Estimates from a network trained on simulations (not first-principles results).

When BiAlO3/KTaO3 on BaTiO3(001) is calculated with an ML model of a dielectric-dependent hybrid+SOC (remark: this method failed a lab check), the conduction band discontinuity ΔEc (positive if higher in KTaO3) is 0.46 eV.

When the AgTaO3/Ba0.5Sr0.5TiO3 heterojunction, coherently strained to (001)-oriented SrTiO3 is calculated with an ML model of a dielectric-dependent hybrid+SOC (remark: this method failed a lab check), the conduction band discontinuity ΔEc (positive if higher in Ba0.5Sr0.5TiO3) is -0.25 eV.